Output of a DFT surrogate for materials that may not exist (not first-principles results).

Calculations on the plutonium–selenium anti-site defect pair in rhombohedral Li3PuSe3 (lithium plutonium selenide) (R-3) (charge: 0) with ML-DFT-r2SCAN yield a formation energy of a pair of neighbouring anti-site defects of 7.1 eV. With ML-DFT-r2SCAN, we obtain for the aluminum–hafnium anti-site defect pair in hexagonal Hf3AlB2 (hafnium aluminum boride) (P6_3/mmc) (charge: 0) a formation energy of a pair of neighbouring anti-site defects of 2.7 eV. Calculations on the scandium–palladium anti-site defect pair in cubic Pd3Sc7 intermetallic (Im-3m) (charge: 0) with ML-DFT-r2SCAN yield a formation energy of a pair of neighbouring anti-site defects of 1.7 eV. With ML-DFT-r2SCAN, we obtain for the lanthanum–iridium anti-site defect pair in orthorhombic La5IrIn2 intermetallic (Pbam) (charge: 0) a formation energy of a pair of neighbouring anti-site defects of 2.6 eV. With ML-DFT-r2SCAN, we obtain for the titanium–tantalum anti-site defect pair in orthorhombic GdTiTaO6 (gadolinium titanium tantalum oxide) (Pnc2) (charge: 0) a formation energy of a pair of neighbouring anti-site defects of 0.4 eV. Calculations on the manganese–chromium anti-site defect pair in trigonal V4Cr2Mn3 intermetallic (P-3m1) (charge: 0) with ML-DFT-r2SCAN yield a formation energy of a pair of neighbouring anti-site defects of -0.1 eV. With ML-DFT-r2SCAN, we obtain for the aluminum–platinum anti-site defect pair in orthorhombic Y6Pt2Al intermetallic (Immm) (charge: 0) a formation energy of a pair of neighbouring anti-site defects of 0.8 eV. Calculations on Zn and Cu on each other's sites in CuZn3O3 (P21212) (charge: 0) with ML-DFT-r2SCAN yield a formation energy of a pair of neighbouring anti-site defects of 0.4 eV. Calculations on the silver–silicon anti-site defect pair in tetragonal LaAgSi3 (lanthanum silver silicide) (I4mm) (charge: 0) with ML-DFT-r2SCAN yield a formation energy of a pair of neighbouring anti-site defects of 0.3 eV. With ML-DFT-r2SCAN, we obtain for Ge and Sr on each other's sites in Sr2GeS4 (P21/c) (charge: 0) a formation energy of a pair of neighbouring anti-site defects of 3.5 eV. With ML-DFT-r2SCAN, we obtain for Fe and Pt on each other's sites in Pt2Fe3 (Pnma) (charge: 0) a formation energy of a pair of neighbouring anti-site defects of 0.4 eV. Calculations on Sr and Si on each other's sites in Sr2Si5Mo2O18 (I41/amd) (charge: 0) with ML-DFT-r2SCAN yield a formation energy of a pair of neighbouring anti-site defects of 5.5 eV.